Surrogate-model predictions

Compound; Method; Remark; Work of separation [J/m²]
pentatitanium trisilicide (10−10) with a hafnium(0001) overlayer; estimated r2SCAN+rVV10; this method has passed no lab check, and failed one on pairs that react; 4.02
terbium monotelluride (100) (Fm-3m) on gold(I) iodide (001) (P4₂/ncm); estimated r2SCAN+rVV10; this method failed a lab check: work of separation; 0.62